Estimated by a model fitted to DFT

Compound; Theory; Remark; Work of separation [J/m²]
Fm-3m Al(111) on Fm-3m LaMg3(110); surrogate r2SCAN+rVV10; -; 1.86
I41/amd Sn(100) on P21/m Pt6Si5(001); surrogate r2SCAN+rVV10; -; 2.07
P63/mmc Re(0001) on P-62m Pd2Si(10-10); surrogate r2SCAN+rVV10; -; 3.86
Cu3Au(111)/C54-type TiSi2(111) interface; surrogate r2SCAN+rVV10; this method has passed no lab check, and failed one on pairs that react; 2.56
Fd-3m Ge(100) on P-3m1 Pr2O2S(0001); surrogate r2SCAN+rVV10; -; 0.79
P-421m BaS3(001) on Fd-3m Y2Ti2O7(100); surrogate r2SCAN+rVV10; -; 0.91
P63/mmc TaS2(0001) on I41/a SrMoO4(001); surrogate r2SCAN+rVV10; this method failed a lab check: work of separation; 0.26
R-3m CsICl2(11-20) on F-43m SiGe(110); surrogate r2SCAN+rVV10; -; 0.57
P63/mmc Ta2GaC(0001) on Pm-3n V3Si(111); surrogate r2SCAN+rVV10; -; 4.6
I4/mmm TiAl3(112) on C2/m NbSb2(20-1); surrogate r2SCAN+rVV10; -; 1.89
P-43m Cu3NbS4(100) on I-42m Cu2HgGeS4(001); surrogate r2SCAN+rVV10; -; 0.98
Fm-3m HoAs(100) on Fm-3m SrO(100); surrogate r2SCAN+rVV10; this method failed a lab check: work of separation; 0.68
Hf(0001)/Mo-ended Mo3Si(001) interface; surrogate r2SCAN+rVV10; this method has passed no lab check, and failed one on pairs that react; 4.2
Pm-3m ScAl3(110) on Pm-3m RbAu(110); surrogate r2SCAN+rVV10; this method failed a lab check: work of separation; 1.34
I4/mmm Sr2TiO4(110) on Cmcm KCuO2(010); surrogate r2SCAN+rVV10; -; 0.26
I4/m Ta4N5(100) on Pnma PtSi(100); surrogate r2SCAN+rVV10; -; 2.61
Cmcm NiB(111) on Fm-3m Co2MnSi(110); surrogate r2SCAN+rVV10; -; 3.83
Fm-3m ScSb(100) on P42/nmc ZrO2(001); surrogate r2SCAN+rVV10; this method failed a lab check: work of separation; 0.92
P6222 NbGe2(10-10) on P21/c As2S3(010); surrogate r2SCAN+rVV10; this method failed a lab check: work of separation; 1.33
P6/mmm MgB2(10-11) on Pm-3m NdCd(111); surrogate r2SCAN+rVV10; -; 2.16
Ibam Ti6Ge5(010) on R-3m NaRhO2(0001); surrogate r2SCAN+rVV10; this method failed a lab check: work of separation; 0.87
Na(110) on Cu2O(111) (cuprite structure); surrogate r2SCAN+rVV10; this method failed a lab check: a work of adhesion's change between two substrates; 1.25
P4/mbm Hf3Ge2(110) on Pm-3m ScPd3(100); surrogate r2SCAN+rVV10; -; 3.95
I4/mcm Mo2B(101) on Cmmm Ta5B6(010); surrogate r2SCAN+rVV10; -; 5.93